ML-r2SCAN gives amorphous Ge27Si20Se26S27 (remark: a learned potential made the glass) a static dielectric constant of 10.6.
ML-r2SCAN predicts that Ag5Ca4Sr in P4/mmm has a plasma frequency ωp of 5.52 eV.